Estimates, from a fitted model

# ML-estimated E_g [electron-volts]; ML-estimated heat of formation [eV/atom]; ML-estimated bulk modulus [GPa]; ML-estimated high-frequency relative permittivity
CsKHoFeS4 | 1.55 -1.6 31.2 4.60
Cs2TiAg2Se4 | 2.02 -1.0 22.2 5.2
K0.85Cs0.15Fe2BiO5 | 1.84 -1.6 87 5.2
B0.8Sr0.2C9O2F6 | 3.08 -0.9 10.8 2.48
LaInS3 | 1.60 -1.6 72 7.4
Ba6Te5S | 3.05 -2.1 34.8 5.3
CsH3(SO3)2 | 6.60 -1.3 13.9 2.46
CsSnCl1.72I1.28 | 1.89 -1.4 18.2 5.1
KInO2 | 3.81 -1.9 98 3.53
BaTe0.8Se0.2 | 3.09 -2.1 34.1 5.3
Hg0.4Cd0.6S | 1.62 -0.54 57 6.2
RbPt2F7 | 1.41 -1.8 40.7 4.09
AgIn0.9Sn0.1O2 | 2.99 -1.2 128 4.74
LaMoN3 | 1.08 -1.0 161 11.9
Rb0.2Li1.8TeWO6 | 4.02 -2.0 47.5 3.81
AgH3As2O7 | 3.52 -1.1 38.4 2.93
LiIn0.05Al0.95S2 | 4.57 -1.5 47.8 3.99
Eu2C2N4O | 2.38 -1.2 90 5.0
MgMnIn2O6 | 2.15 -2.1 184 4.96
Cu8SiO6 | 2.09 -1.0 105 5.8
Rb1.9K0.1Cd3B16O28 | 4.61 -2.5 71 2.55
BaSe0.92S0.08 | 3.34 -2.3 41.8 4.76
AgSb0.76Lu0.24Se2 | 0.75 -0.46 55 16.6
Ca(PF6)2 | 11.21 -3.1 16.5 1.76
BaCr2S0.1O3.9 | 2.33 -2.6 122 4.31
SnH5CI1.27Br1.73N2 (space group Amm2, no. 38) | 1.90 -0.35 10.3 3.81
CeSSe | 1.33 -2.0 74 9.1
As2Br2C0.95Ge0.05N2 | 3.11 0.10 11.5 4.14
K2Zn5O0.2As3.8 | 1.10 -0.48 41.3 9.4
Cu2N0.05O0.95 | 2.29 -0.55 112 6.8
YCl2.94Br0.06 | 6.18 -2.6 19.6 2.94
Hg3P2 | 0.66 0.01 39.3 14.7